Rough figures, taken from calculations and perturbed at random

Compound	Symmetry	System	Functional	Remark	Result
wurtzite GaN	-	complex of a Cd atom occupying a Ga site and In at a Ga site	approximate HSE06	-	charge-neutral pair binding energy 0.38 eV
fluorite CaF2	-	single O atom replacing F directly beside an interstitial H atom	approximate HSE06	the host may rearrange around O_F(+2)	binding energy (positive if they attract) (Fermi level at the host's own trapped hole's level) -0.86 eV
CuAu-I ordered InGaAs2	P-4m2	Si_Ga substitution next to interstitial H, an ordered alloy	approximate HSE06	-	binding energy for Si_Ga(+1) + H_i(+1) + 2 e⁻ → Si_Ga–H_i(0) 0.26 eV
bulk 2H-WSe2	-	single W vacancy directly beside an empty W lattice site	approximate HSE06	-	fixed-charge binding energy (q = 0) 2.35 eV
cubic In2O3	-	Hf on In's site next to Mo on In's site	approximate HSE06	-	binding energy of the +2 complex -0.33 eV
3C-SiC	F-43m	vacant C site paired with O on the C sublattice at nearest-neighbour distance	approximate HSE06	-	binding energy (positive if they attract) (O_C(0) + v_C(0) → O_C–v_C(0)) 2.61 eV
diamond cubic Si	-	single F interstitial as a nearest neighbour of Ga on the Si sublattice	approximate HSE06	-	association energy for Ga_Si(-1) + F_i(+1) → Ga_Si–F_i(0) 0.65 eV
monoclinic Ga2O3	-	single In atom replacing Ga adjacent to Zr at a site normally held by Ga	approximate HSE06	-	defect-pair binding energy for In_Ga(0) + Zr_Ga(+1) → In_Ga–Zr_Ga(+1) -0.29 eV